Ag0.85Cd0.15 sample notes — ML-estimated hardness should be 0.9 gigapascals.